Estimates, from a fitted model

For each compound: ML-estimated band gap energy [electronvolts]; ML-estimated Debye temperature θ_D [kelvins]
SnAl2BaSe6 | 2.28 210
orthorhombic TlLaSiSe4 (#61) | 2.25 180
SnH5CI2.1Br0.9N2 | 1.79 150
KTlTe2 | 0.84 130
AgBaB5O9 | 3.59 370
GaBAs2 | 1.71 440
AlSCl2.7O2F0.3 | 4.83 210
YAg2.98K0.02Te3 | 0.66 160